compound & functional & remark & hole barrier from the first layer into the second [eV] \\
\hline
K$_{0.5}$Ag$_{0.5}$Ta$_{0.75}$Nb$_{0.25}$O$_3$/Ba$_{0.5}$Pb$_{0.5}$TiO$_3$ heterojunction grown on PbZrO$_3$(001) & an ML model of a dielectric-dependent hybrid + SOC & this method failed a lab check & -0.3 \\